Estimates, from a fitted model

# ML-estimated E_g [eV]; ML-estimated modulus of rigidity [GPa]; ML-estimated incompressibility [GPa]
Ba0.95Eu0.05HgSe2 1.59 17.2 37.5
PbTe0.55Se0.315O0.035S0.1 0.36 23.7 43.9
Cr0.76Ga0.24CuO2 2.97 61 162
SrYb2Ti3O10 (P21/m) 3.30 92 177
Rb4Hf3Te14 (C2/c) 0.96 12.3 22.9
C4H19Cs19Hg7O4Se19 (Cmcm) 2.25 6.4 13.9
Ba2CoSO6 3.27 36.8 76
Ga0.9Sb1.1Te0.15 0.61 29.0 53
LaSbSe2O0.9S0.1 0.96 24.5 54
Fe1.04Te0.9Se0.1 0.50 20.3 35.5
Ga1.4Cu0.6Se2.1 1.66 28.4 61
CsHoZnS3 3.31 19.8 32.2
TlAlTe2 1.27 14.8 23.0
K3SrB7TeO15 4.12 23.0 36.6
Ba0.97MnCu0.03O3 2.22 55 112
Cs4.5Na0.5Nb2S4Cl9 2.35 7.8 15.0